Estimated by a model fitted to DFT

P63/mmc K3Sb(10-10) on P63mc AlN(0001)A was studied in ML-estimated r²SCAN+rVV10, where its work of interfacial separation equals 1.07 J m⁻².
Fm-3m Pt(110) on P42/mnm MgH2(110) was studied in ML-estimated r²SCAN+rVV10 (remark: this method failed a lab check: work of separation), where its work of interfacial separation equals 2.72 J m⁻².
Pbcn Mo2C(101) on Fm-3m Rb2PtCl6(111) was studied in ML-estimated r²SCAN+rVV10 (remark: this method failed a lab check: work of separation), where its work of interfacial separation equals 1.44 J m⁻².
Within ML-estimated r²SCAN+rVV10, the CdO (100)/MgAl2Se4 (0001) interface is found to have a work of interfacial separation of 0.39 J m⁻².
P63/mmc Hf2S(10-12) on C2/m TaAs2(20-1) was studied in ML-estimated r²SCAN+rVV10, where its work of interfacial separation equals 3.55 J m⁻².
the Zr3Te (101)/WSe2 (0001) interface was studied in ML-estimated r²SCAN+rVV10 (remark: this method failed a lab check: work of separation), where its work of interfacial separation equals 0.83 J m⁻².
the TaSb2 (001)/FeNi (001) interface was studied in ML-estimated r²SCAN+rVV10, where its work of interfacial separation equals 4.18 J m⁻².
Within ML-estimated r²SCAN+rVV10, the TaRu (111)/La2TiO5 (001) interface (remark: this method failed a lab check: work of separation) is found to have a work of interfacial separation of 2.71 J m⁻².
Within ML-estimated r²SCAN+rVV10, the TiSb2 (110)/Y2C (10-14) interface is found to have a work of interfacial separation of 1.96 J m⁻².
the PtCoO2 (01-12)/LiO (0001) interface was studied in ML-estimated r²SCAN+rVV10 (remark: this method failed a lab check: work of separation), where its work of interfacial separation equals 0.87 J m⁻².
Im-3m Cr(110) on P-4m2 AlInP2(100) [zincblende (110)] was studied in ML-estimated r²SCAN+rVV10 (remark: this method failed a lab check: work of separation), where its work of interfacial separation equals 2.65 J m⁻².
Within ML-estimated r²SCAN+rVV10, the PtIn2 (110)/NbP (001) interface is found to have a work of interfacial separation of 3.08 J m⁻².